Approximate values from a learned model for real and hypothetical materials.

crystal & method & remark & unrelaxed work of separation [J/m²] \\
\hline
HfO$_{2}$ with a crystalline NbRu metal gate, interfacial oxygen 2 nm⁻² & ML-DFT-r2SCAN & a learned potential made the glass & 3.3 \\
Al$_{2}$O$_{3}$ with a GaZr metal gate & ML-DFT-r2SCAN & a learned potential made the glass & 1.7 \\
Al$_{2}$O$_{3}$ with an Ir$_{3}$V metal gate, interfacial oxygen 7 nm⁻² & ML-DFT-r2SCAN & a learned potential made the glass & 2.1 \\
HfO$_{2}$ with a crystalline CuZrN$_{2}$ metal gate & ML-DFT-r2SCAN & a learned potential made the glass & 2.2 \\
crystalline Zn3Ru on amorphous HfO2 with 7 O/nm² between them & ML-DFT-r2SCAN & a learned potential made the glass & 3.1 \\
Al$_{2}$O$_{3}$ with an AlPd metal gate & ML-DFT-r2SCAN & a learned potential made the glass & 1.4 \\
HfO$_{2}$ with an Au$_{3}$Nb metal gate & ML-DFT-r2SCAN & a learned potential made the glass & 0.9 \\
Al$_{2}$O$_{3}$ with an Au$_{3}$Mn metal gate & ML-DFT-r2SCAN & a learned potential made the glass & 0.7 \\